a-Al22B5Co66Hf7 by ML-r2SCAN (remark: a learned potential made the glass; the modulus is about 15% above a fully relaxed glass's) => Young's modulus 151 GPa